amorphous Al–Y–Hf–O–N (25.2 at.% Al, 13 at.% Y, 5.2 at.% Hf, 33.9 at.% O and 22.6 at.% N) by ML-r2SCAN+rVV10 (remark: a learned potential made the glass) -> density 4.77 g/cm³
NaCaNb2RuO8 [Cmcm], (023) surface by ML-RPBE -> adsorption energy of OH by RPBE -0.43 eV
Ca4 Ga2 In1 Ru6 Ti5 [P-1, #2] by ML-r²SCAN -> estimated band gap 0.00 eV
Ag2 O12 Te3 Ti1 [I212121, #24] by ML-HSE06 -> electronic permittivity 4.04
Hf1 Ir8 Sb1 Ti6 [P-62m, #189], (10-10) surface plane by ML-r²SCAN -> work function 4.31 eV
S1 Sb4 Se5 [R3m, #160] by ML-r2SCAN+rVV10 -> estimated band gap 0.35 eV
Ge2 La9 N1 S3 Zr3 [P-31m, #162] by ML-r²SCAN -> plasma frequency 2.02 eV
Co3 Ru1 Zr2 [I-43m, #217] by ML-r²SCAN -> resistivity at 300 K 81 μΩ cm
Cd2 Cl2 F5 Rb3 [I4/mmm, #139] by ML-r2SCAN, quasi-harmonic to first order -> mean linear thermal expansion at 300 K by r2SCAN 26.1 10⁻⁶/K
amorphous S15As14Se71 by an ML model of a learned potential -> density 3.83 g/cm³
Fe [I-43m], dilute Ca solute by ML-r²SCAN -> heat of solution from its element 3.06 eV
crystalline NbAlN2/a-HfO2 by ML-r²SCAN (remark: a learned potential made the glass) -> unrelaxed work of separation 2.95 J/m²